ML-DFT-PBEsol gives YbSi3Ir2Rh3 (P3) an E_f of -0.86 eV per atom. ML-DFT-r2SCAN predicts that the (1 1 0) face of orthorhombic Ag3Rh2Sn (Fddd) has a surface energy σ of 1.22 J/m². ML-RPBE predicts that the (10-10) face of hexagonal Hf3V2Sb3 (P6_3/mcm) has a DFT-RPBE adsorption energy E_ads of H of -0.94 eV. ML-r2SCAN+rVV10 gives orthorhombic GdAlO3(001) covered by 1T'-MoTe2(001), fit 3 (remark: this method failed a lab check) a work of separation of 0.40 J/m². ML-RPBE gives the (1 1 0) face of triclinic Ti13S24 (P-1) a DFT-RPBE adsorption energy E_ads of H of -0.02 eV. ML-DFT-r2SCAN predicts that the interface between Cu3Pb and a-ZrO2 (remark: a learned potential made the glass; this method failed a lab check) has an EWF of 4.20 eV. ML-DFT-r2SCAN predicts that the dilute limit of Bi doping in omega-hafnium has a solution enthalpy referenced to the pure solute element of -0.14 eV. ML-r2SCAN+rVV10 with HSE06 band edges predicts that the Al(110)/ML SnSe contact (remark: this method failed a lab check) has a Schottky barrier to the conduction band of 0.58 eV. ML-DFT-r2SCAN predicts that the (0 1 2) face of monoclinic C8H17N3O5 (P2_1) (from the bulk band edges) has an ionization potential (IP) of 6.25 eV. ML-DFT-r2SCAN gives melt-quenched amorphous 56.1SiO2–28.1Y2O3–15.8Al2O3 (mol%) (remark: a learned potential made the glass) a static relative permittivity of 10.1. ML-DFT-r2SCAN predicts that a-SiO2/(C,Dy)O_x/a-HfO2 (C:Dy = 50:50 in the interlayer) (remark: a learned potential made the glass; this method failed a lab check; the HfO2 is largely crystalline) has a threshold voltage shift of -0.403 V. ML-r2SCAN and r2SCAN+rVV10 predicts that orthorhombic ordered Cs2AsSe3.5S0.5 (Pbam) has a high-frequency relative permittivity of 4.63. ML-DFT-r2SCAN gives the (1 1 0) face of cubic AlTa4Se8 (F-43m) a surface energy σ of 0.61 J/m². ML-r2SCAN+rVV10 with HSE06 band edges gives Al substituting for Ti (Al_Ti) in monoclinic TiSnO3 (P2_1/m) (optimal growth conditions for forming the defect) (remark: further charges may be stable) a defect formation energy with E_F halfway between the VBM and CBM of 0.15 eV. ML-r2SCAN+rVV10 predicts that melt-quenched amorphous 96SiO2–4MgO (mol%) (remark: a learned potential made the glass) has a Young's modulus of elasticity of 70 GPa. ML-DFT-r2SCAN gives AgBa(SeO4)2 (P1) (at 300 K) a lattice thermal conductivity κ_l in the absence of isotopic disorder of 1.09 W m⁻¹ K⁻¹. ML-r2SCAN with HSE06 band edges gives the CdS(0001)/Pd3Pb interface (remark: this method failed a lab check) a Schottky barrier to the conduction band of 0.39 eV. ML-DFT-r2SCAN predicts that the (010) surface of MgNb2O6 (Pbcn) has an ionization potential (IP) of 7.74 eV. an ML model of a learned potential gives melt-quenched amorphous Mg0.73Si0.27O1.021N0.166 a density (d) of 2.85 g/cm^3. ML-DFT-r2SCAN gives tetragonal Cs4TeF10 (I4/m) an E_f of -2.57 eV per atom. ML-DFT-PBEsol predicts that the (331) surface of Zr4Cu2O (Fd-3m) has a surface energy σ of 2.03 J/m². ML-DFT-r2SCAN predicts that orthorhombic NaAgZrSe2S (Cmcm) has a CBM effective mass of 0.77 m₀. ML-r2SCAN+rVV10 gives cubic GaP(110) covered by cubic FeNi3(110) (remark: this method failed a lab check) a work of separation of 3.04 J/m². ML-DFT-r2SCAN gives rhombohedral ScB3C3 (R-3c) a bulk resistivity at room temperature of 42.3 uOhm cm. an ML model of the study of adsorption in HSE06+D4 (starting from r2SCAN+rVV10's structures) gives the (100) surface of ZrNiZn4 (C2) an energy of adsorption of sulfur from D4-corrected HSE06 of -2.59 eV. ML-r2SCAN+rVV10 predicts that W(110) on top of wurtzite-structured GaN(10−10) (remark: this method failed a lab check) has a work of separation of 3.00 J/m². ML-r2SCAN+rVV10 predicts that the (3 1 -2) face of monoclinic Zr6Sc2In4Re9Os3 (C2/m) has a surface energy σ of 2.46 J/m². ML-r2SCAN+rVV10 gives amorphous Al58Ge32Hf10 oxide (remark: a learned potential made the glass) a mass per unit volume of 4.43 g/cm^3. ML-DFT-HSE06 gives Cl substituting for O (Cl_O) in rhombohedral Sr3MgPtO6 (R-3c) (remark: further charges may be stable) a (0/+) thermodynamic transition level above the valence band edge of 2.36 eV. ML-r2SCAN+rVV10 gives bilayer TaI3 (remark: this method failed a lab check) a work of separation of 0.232 J/m². ML-DFT-r2SCAN gives the (2 1 1) face of cubic Zr26N27 (Fm-3m) an E_vac − E_F of 3.14 eV. ML-r2SCAN+rVV10 predicts that monoclinic HgSrTiS4 (P2_1/m) has a CBM effective mass of 1.49 m₀.